Machine-learning estimates for real and hypothetical materials.

Calculations on Li₃SrNa₃Ge₃F₂₀ in Cmce with ML-DFT (r2SCAN) yield an electron effective mass along [001] of 0.70 mₑ. Calculations on magnesium cadmium lead oxide (MgCdPbO₄) in Imma with ML-DFT (r2SCAN) yield an electron effective mass along [001] of 0.257 mₑ. With ML-DFT (r2SCAN), we obtain for Ag₃Ga₂Lu₃Se₃O₆ in I4₁md an electron effective mass along [001] of 0.29 mₑ. With ML-r²SCAN+rVV10, we obtain for CsPbBiCl6 in P312 an electron effective mass along [001] of 1.44 mₑ. Calculations on Li₂NbO₆As in C2/c with ML-DFT (r2SCAN) yield an electron effective mass along [001] of 1.38 mₑ. Calculations on Ba2HoSbO6 in Cc with ML-DFT (r2SCAN) yield an electron effective mass along [001] of 0.43 mₑ. With ML-DFT (r2SCAN), we obtain for SnCa₂O₃Cl₂ in I4/m an electron effective mass along [001] of 0.49 mₑ. With ML-DFT (r2SCAN), we obtain for zinc aluminum sulfide (Zn₃Al₂S₆) in R3 an electron effective mass along [001] of 0.279 mₑ. With ML-r²SCAN+U, we obtain for calcium magnesium molybdenum oxide (Ca₃MgMoO₈) in C2 an electron effective mass along [001] of 4.5 mₑ. With ML-DFT (r2SCAN), we obtain for rubidium copper fluoride (RbCu₂F₃) in Cmcm an electron effective mass along [001] of 0.60 mₑ. Calculations on Ca2ZnSb2 in Cmc21 with ML-r²SCAN+rVV10 yield an electron effective mass along [001] of 0.66 mₑ. Calculations on calcium gadolinium silver fluoride (CaGdAgF₆) in P6̄ with ML-DFT (r2SCAN) yield an electron effective mass along [001] of 0.63 mₑ. With ML-r²SCAN+rVV10, we obtain for RhLiNa₂Br₃Cl₃ in C2/m an electron effective mass along [001] of 1.78 mₑ. Calculations on InCsTeBr₆ in P312 with ML-r²SCAN+rVV10 yield an electron effective mass along [001] of 2.60 mₑ. With ML-DFT (r2SCAN), we obtain for barium lead indium oxide (BaPbIn₄O₈) in Imm2 an electron effective mass along [001] of 0.69 mₑ. Calculations on Mo₂Hf₇Li₁₄Cs₂O₂₈ in Cm with ML-DFT (r2SCAN) yield an electron effective mass along [001] of 8.8 mₑ. Calculations on MnZnBa₂O₂S₂ in P3m1 with ML-DFT (r2SCAN) yield an electron effective mass along [001] of 0.92 mₑ. With ML-DFT (r2SCAN), we obtain for zirconium tungsten nitride (Zr₃WN₆) in Cmc2₁ an electron effective mass along [001] of 1.10 mₑ. With ML-r²SCAN+U, we obtain for CuV3O7 in Pnma an electron effective mass along [001] of 6.9 mₑ. Calculations on magnesium calcium telluride (Mg₃CaTe₄) in Cmmm with ML-r²SCAN+rVV10 yield an electron effective mass along [001] of 0.33 mₑ. With ML-DFT (r2SCAN), we obtain for NaTl4AsIrOF11 in Cm an electron effective mass along [001] of 0.70 mₑ. Calculations on strontium molybdenum oxide (Sr₂MoO₅) in P1 with ML-DFT (r2SCAN) yield an electron effective mass along [001] of 6.9 mₑ. Calculations on BaGe2S2N2 in Pbcn with ML-DFT (r2SCAN) yield an electron effective mass along [001] of 0.46 mₑ. Calculations on zinc telluride (ZnTe₄) in P4₁2₁2 with ML-DFT (r2SCAN) yield an electron effective mass along [001] of 0.84 mₑ.